These calculated values have been blurred a little, so none is exact

approximate HSE06 run on monoclinic HfO2, La substituting for Hf paired with Ta on the Hf site finished: 0/-1 transition level relative to the CBM (downward) = 0.17 eV